Q: What does ML-r²SCAN give for a dilute solid solution of silicon in Ca [Im-3m]?
A: The heat of solution from its element is -0.38 eV.

Task: estimate the ML-r²SCAN result for a dilute solid solution of selenium in Zr [P6_3/mmc].
Answer: heat of solution from its element -1.16 eV

Q: What does ML-r²SCAN give for a dilute Zr solute in Mo [Im-3m]?
A: The heat of solution from its element is -0.18 eV.

Q: What does ML-r²SCAN give for a dilute Mn solute in Pd [Fm-3m]?
A: The heat of solution from its element is -1.64 eV.